Estimates for ideal, clean interfaces

ML-estimated r²SCAN+rVV10 run on P-62m TaN(10-10) on Pm-3m MgAg(110) finished: work of separation = 2.73 J/m²
ML-estimated r²SCAN+rVV10 run on P-4m2 AlGaAs2(001) [zincblende (100)] on Fm-3m Xe(100) finished: work of separation = 0.17 J/m²
ML-estimated r²SCAN+rVV10 run on HgPo (100) (Fm-3m) deposited on Cu3Ge (001) (Pmmn) finished: work of separation = 1.32 J/m²
ML-estimated r²SCAN+rVV10 run on Pd (111)/Mg-terminated aluminium diboride-structured MgB2 (0001) interface (remark: this method has passed no lab check, and failed one on pairs that react) finished: work of separation = 4.05 J/m²
ML-estimated r²SCAN+rVV10 run on RhTe (10-11) (P63/mmc) deposited on NiSi (001) (Pnma) finished: work of separation = 2.73 J/m²
ML-estimated r²SCAN+rVV10 run on V6C5 (0001) (P3112) deposited on TaN (11-20) (P-6m2) finished: work of separation = 4.42 J/m²
ML-estimated r²SCAN+rVV10 run on P63/mmc Ti2InN(0001) on P42/mnm CrO2(100) finished: work of separation = 5.45 J/m²
ML-estimated r²SCAN+rVV10 run on Ag (111)/rutile-structured MgF2 (101) interface (remark: this method failed a lab check: a work of adhesion's change between two substrates) finished: work of separation = 0.42 J/m²